Output of a DFT surrogate for known or invented materials (not calculations)

At the ML-DFT-r2SCAN level, La2PdCu3Al4 in P-4m2 shows a formation energy per atom of -0.52 eV per atom.
At the ML-r²SCAN+rVV10 level, C10H12O8 in No. 14 shows a hole effective mass of 7.7 mₑ.
According to ML-DFT-r2SCAN, Na5RuO4 in No. 12 has a hole effective mass of 23.1 mₑ.
According to ML-r²SCAN+D3, amorphous Si0.08As0.19Te0.56S0.17 (remark: a learned potential made the glass) has a predicted Eg (without band tails) of 1.17 eV.
According to ML-r²SCAN+rVV10 with HSE06 band edges, SiO2(01-11) (P3221)/ZnS(100) (F-43m) has a barrier height for holes going from the film to the substrate of -2.41 eV.
According to ML-DFT-r2SCAN, BaTa6C3S6 in No. 12 has an unscreened plasma frequency of 3.39 eV.
According to ML-DFT-r2SCAN, amorphous Hf0.07Ge0.12As0.26Se0.55 (remark: a learned potential made the glass) has a static dielectric constant ε0 of 11.2.
According to ML-r²SCAN+U, Ba4MgTa2VO12 in No. 12 has a predicted band gap Eg of 1.25 eV.